monoclinic double perovskite Sr₂DyTaO₆, neutral missing O atom (V_O), μ_O at the O-rich limit; ML-r2SCAN meta-GGA; E_form: 7.14 eV